ML-r2SCAN shifted to the HSE06 gap gives rhombohedral Ba4Nb2SeO12 (R3m, rhombohedral) a refractive index at 589 nm (across c) of 2.2.
ML-r2SCAN shifted to the HSE06 gap predicts that trigonal YGaAlF6 (P31m, trigonal) has a refractive index at 589 nm (across c) of 1.7.
ML-r2SCAN+U shifted to the HSE06 gap gives GdCrSeO6 (P-31c) a refractive index at 589 nm (across c) of 2.1.
ML-r2SCAN shifted to the HSE06 gap predicts that NaTl3Ga2O8 (P4/mmm) has a refractive index at 589 nm (across c) of 2.3.
ML-r2SCAN+rVV10 shifted to the HSE06 gap gives rhombohedral CsBiBa2Cl8 (R-3, rhombohedral) a refractive index at 589 nm (across c) of 1.9.
ML-r2SCAN shifted to the HSE06 gap with spin–orbit coupling predicts that tetragonal K2ZnSnTe4 (I-42m, tetragonal) has a refractive index at 589 nm (across c) of 3.1.
ML-r2SCAN shifted to the HSE06 gap predicts that K7SrY2B15O30 (R32) has a refractive index at 589 nm (across c) of 1.5.
ML-r2SCAN shifted to the HSE06 gap predicts that tetragonal Gd2Th2O5S2 (I4/mmm, tetragonal) has a refractive index at 589 nm (across c) of 2.3.